Approximate values from a learned model (not simulated directly).

formula  symmetry  case  functional  remark  result
monoclinic calcium metatantalate (CaTa₂O₆)  No. 12  (001) surface plane  ML-r²SCAN  -  occupied surface-state level above the bulk VBM 0.170 eV
γ-diantimony trioxide  -  -  ML-r²SCAN  -  conduction-band effective mass along c 1.02 m_e
hexagonal NbS₈Ta₄  No. 194  -  ML-r²SCAN  -  heat of formation with spin-orbit effects included -1.31 eV atom⁻¹
SrBSiN3  P21  -  ML-r²SCAN  -  estimated direct band gap 3.91 eV
orthorhombic Mg₂PbS₁₀SnSr₄  No. 36  -  ML-r2SCAN + SOC  -  valence-band spin-splitting coefficient α 0.1002 eV Å
tetragonal AuB₆W₉  No. 87  -  ML-r²SCAN  -  bulk resistivity × electron mean free path 15.1 ×10⁻¹⁶ Ω m²
Hg2Zn2C  Cmcm  -  ML-r²SCAN  -  estimated E_g (with SOC) 0.00 eV
trigonal BeCd₂Cs₃F₉  No. 164  -  ML-r²SCAN  -  energy of the next conduction band above the lowest one 2.61 eV
cubic AlSb(110) covered by tetragonal IrO₂(101)  -  -  ML-r2SCAN+rVV10  -  shortest distance across the interface 1.75 Å
RhCuSi  P4/nmm  -  ML-r²SCAN  -  unscreened free-electron (Drude) plasma energy 3.76 eV
Hf5Sc2Pa5Zn6In6  P-43m  -  ML-r²SCAN  -  700–1350 nm absorption cross section per volume of a sphere in water in the small-particle limit 4.01 μm²/μm³
K2MoH4F2  C2/m  -  ML-r2SCAN+U+rVV10  -  calculated density 2.94 g cm⁻³
tetragonal Cu₂PSnSr  No. 107  -  ML-r²SCAN  -  minimum principal-axis bare plasma energy ħω_p,min 3.85 eV
Nd3LuSc4B8O24  Pnma  -  ML-r²SCAN  4f levels left out  estimated direct band gap 5.02 eV
orthorhombic Al₇In₁₀Lu₂P₁₉  No. 33  -  ML-r2SCAN and r2SCAN+rVV10  -  vibrational part of the static dielectric constant 3.11
monoclinic Ag₅Cu₂In₄  No. 10  -  ML-r²SCAN  -  calculated density 9.2 g cm⁻³